Estimates, from a fitted model

# ML-estimated bulk modulus K [GPa]; ML-estimated Debye temperature θ_D [K]; ML-estimated room-temperature thermal conductivity [W/mK]; ML-estimated mean atomic volume [Å³]
Ta0.99Nb0.01S2 = 55, 249, 13, 19.47
Rb2AsCl3F2 = 13, 166, 0.66, 26.1
Fe2Ga9Te = 80, 300, 5.0, 17.67
Se3Cu = 39, 217, 2.1, 22.4
Fe3Sn1.3Ga0.7 = 100, 319, 7.0, 15.08
Rb3SbSe4 = 15, 128, 0.66, 35.9
orthorhombic Mg0.39Mn0.585Al0.102Si0.922O2.974 (Pnma) = 130, 632, 3.3, 11.09
GdGa0.08Pd2.92B0.44 = 140, 250, 15, 16.05
YFe0.3V0.7NiSi2 = 130, 468, 8, 15.46
NiB6 = 210, 937, 39, 7.46
NaBaCl3 = 27, 228, 1.1, 27.6
Ag2CaC2O6 = 71, 310, 1.3, 12.37
MgAs2 = 41, 267, 4.0, 23.9
Ru0.87Ir0.13Se2 = 150, 374, 6.5, 17.57
HfNbAlC = 170, 471, 28, 15.15
Ni2AlHo2 = 90, 277, 20, 18.63
cubic SbAs2 (Pa-3) = 51, 260, 4.5, 24.1
Yb2SiC3O11 = 79, 420, 3.6, 12.22
Mn2MgC = 110, 484, 10, 11.99
Na2AlLu = 26, 207, 18, 29.1
SO (sulphur monoxide) = 9, 205, 4.3, 19.49
Ta0.9Al0.1B2 = 310, 644, 57, 8.94
MnCr2O = 130, 442, 10, 11.39
Ni2Mo3P0.4C0.6 = 310, 470, 8, 12.41